Throughout this document, values are a machine-learned model's estimates of what the named functional would produce, not calculations or measurements. Some random noise has been added.

For the interfacial work of separation (both surfaces relaxed, impurity retained by the one that binds it more strongly) of the Pt(001)/O-ended PdCoO2(0001) (delafossite type) stack with an amount of sulfur equivalent to 1.00 ML between the layers (remark: not checked against measurements), estimated DFT-r2SCAN yields 0.01 J/m^2.
Next is the In(101)/TaSi2(11-21) (C40 type) junction incorporating 0.67 ML of carbon (remark: this method has passed no lab check, and failed one on pairs that react), where estimated r2SCAN+rVV10 puts the work of separation at 1.59 J/m^2.
We report the estimated DFT-r2SCAN relaxed work of separation for CaF2(111) (fluorite type) coated with Pt(111), with 3.4 hydrogen atoms per square nanometre at the boundary (remark: not checked against measurements) as 0.3 J/m^2.
The entry for W(110) on B-ended ScB2(11-21) (aluminium diboride type) with oxygen impurities at 8.4e14 cm⁻² between them (remark: not checked against measurements) records the estimated DFT-r2SCAN interfacial work of separation as 1.8 J/m^2.
For the relaxed work of adhesion of Ag(111) in contact with LaInO3(010) (orthorhombic perovskite type) across an interface containing 10.8 atoms/nm² of chromium (remark: this method failed a lab check: a work of adhesion's change between two substrates), estimated r2SCAN+rVV10 yields 1.9 J/m^2.
In the estimated DFT-r2SCAN description of Al(001) in contact with TaSi2(11-21) (C40 type) across an interface containing a sheet density of 2.6e14 carbon atoms per cm² (remark: not checked against measurements), the relaxed separation energy per unit area is 2.0 J/m^2.
Estimated interfacial work of separation (both surfaces relaxed, impurity retained by the one that binds it more strongly) for Al2O3(0001) (corundum structure) covered first with boron at 4.4 atoms per nm² and then with Sb(0001) (remark: not checked against measurements) (estimated DFT-r2SCAN): 0.7 J/m^2.
Q: What is the estimated DFT-r2SCAN work of separation after relaxation for a layer of RuAl(110) on a substrate of VC(110) (rock salt type) with 0.33 ML of chromium sandwiched between them (remark: not checked against measurements)? A: 3.4 J/m^2.
We consider the Cu(111)/In2O3(01-12) (corundum structure) boundary decorated with 2.4 atoms/nm² of chlorine (remark: this method failed a lab check: a work of adhesion's change between two substrates), for which the estimated r2SCAN+rVV10 relaxed work of adhesion is 0.71 J/m^2.
With estimated r2SCAN+rVV10, the relaxed separation work for the Al(111)/HfO2(101) (tetragonal zirconia structure) interface with 8.9e14 atoms/cm² of chromium (remark: this method failed a lab check: a work of adhesion's change between two substrates) is 2.4 J/m^2.
Estimated r2SCAN+rVV10 predicts the work of adhesion (energy per area to part the interface into relaxed surfaces, leaving the impurity where the energy is lower) for an interface holding chlorine at a dose of 7.6e14 cm^-2 between Co(0001) and ZrSiO4(100) (zircon type) (remark: this method failed a lab check: a work of adhesion's change between two substrates) to be 0.3 J/m^2.
The entry for a film of Pd(001) on C-ended WC(0001) (tungsten carbide type) with 5.7 atoms of hydrogen per square nanometre at the interface (remark: not checked against measurements) records the estimated DFT-r2SCAN impurity-modified work of separation as 3.46 J/m^2.
